Ca2PdO3 (Immm), neutral O vacancy, O-rich
functional: ML-r²SCAN
formation energy: 2.93 eV